At the ML-DFT-r2SCAN level, Ca4MnO6 [R-3c] (remark: without LO-TO splitting) shows a highest-frequency Γ mode without LO–TO splitting of 624 cm-1.
According to ML-DFT-r2SCAN, the (100) surface of PtCo4Ga3 [I4/mmm] has a work function of 4.9 eV.
According to ML-DFT-r2SCAN, the (001) surface of Ca3Ti2O7 [I4/mmm] (from the bulk band edges) has an ionization potential (IP) of 4.7 eV.
According to ML-r2SCAN, quasi-harmonic to first order, LaScIBr5 [C2/c] has an αV/3 at 300 K (r2SCAN) of 21 ppm/K.
At the ML-r2SCAN+rVV10 level, amorphous Sn68Si20W12 oxide (remark: a learned potential made the glass) shows a density of 5.7 g/cm3.
According to ML-r2SCAN+rVV10, K2Sr5Ca10Ge4Se18 [R-3m] has an estimated band gap of 0.7 eV.
According to ML-DFT-r2SCAN, amorphous Si94Ti6 oxynitride with 16% N (remark: a learned potential made the glass) has a formation energy E_f of -2.6 eV/atom.
According to ML-r2SCAN+rVV10 with HSE06 band edges, Pt3Sn(111) on YAlO3(100) has an n-type barrier height of 3.9 eV.